Output of a DFT surrogate for known or invented materials (not first-principles results):

Q: What does ML-r2SCAN meta-GGA give for Y3Zn7Ag2Ge9Pt5 [P6/mmm]?
A: The fraction of incident sunlight absorbed by an opaque specimen is 41.6 %.